Surrogate-model predictions

With ML-estimated HSE06, we obtain for a complex of interstitial O and one Y atom in place of a host Hf atom at nearest-neighbour separation in polar orthorhombic HfO2 [Pca21] (remark: shallow levels aren't counted) a ε(+1/-1) − E_V of 1.15 eV.
Calculations on diffusing Pt interstitials [0] in zinc-blende ZnTe with ML-predicted HSE06 yield a hopping barrier for long-range diffusion of 0.57 eV.
With ML-HSE06, we obtain for molybdenum substituting for boron next to an extra, interstitial carbon atom in zinc-blende BAs (remark: shallow levels aren't counted) a +2/+1 thermodynamic level (from VBM) of 0.34 eV.
With ML-predicted HSE06, we obtain for a complex of Be at a site normally held by In and Y substituting for Ga at nearest-neighbour separation in InGaZnO4 [P2/m] (an ordered alloy) a binding energy of the neutral pair of 0.51 eV.